Estimated by a model fitted to DFT

Task: estimate the ML-estimated HSE06 result for an interstitial vanadium atom adjacent to a substitutional titanium impurity at the tin site in rutile tin dioxide (remark: shallow levels aren't counted).
Answer: E(0/+) - E<sub>VBM</sub> 2.83 eV

Task: estimate the ML-estimated HSE06 result for As<sub>Mg</sub>–Ag<sub>Mg</sub> in magnesium oxide [Fm-3m] (remark: shallow levels aren't counted).
Answer: E<sub>CBM</sub> - E(0/+) 3.62 eV

Task: estimate the ML-estimated HSE06 result for P<sub>Ge</sub>–N<sub>Ge</sub> in germanium-I.
Answer: association energy (energy released on pairing) for N<sub>Ge</sub><sup>-</sup> + P<sub>Ge</sub><sup>+</sup> -> (N<sub>Ge</sub>–P<sub>Ge</sub>)<sup>0</sup> 1.1 eV

Task: estimate the ML-estimated HSE06 result for Sb on Ga's site next to interstitial Cl in zinc-blende GaAs [F-43m] (remark: shallow levels aren't counted).
Answer: E(+/3+) - E<sub>VBM</sub> 0.06 eV